Surrogate-model predictions

According to ML-predicted r2SCAN+rVV10, an orthorhombic IrGe(011)/tetragonal MgF2(110) stack (remark: this method failed a lab check: work of separation) has a work of separation (WoS) of 0.4 J m-2.
At the ML-predicted r2SCAN+rVV10 level, an orthorhombic LaRh(111)/hexagonal Dy(0001) stack shows a work of separation (WoS) of 2.1 J m-2.
At the ML-predicted r2SCAN+rVV10 level, a cubic AuZn(100)/delafossite PtCoO2(11-20) stack shows a work of separation (WoS) of 2.6 J m-2.
According to ML-predicted r2SCAN+rVV10, a rhombohedral Sb(0001)/cubic LuPd(110) stack has a work of separation (WoS) of 1.4 J m-2.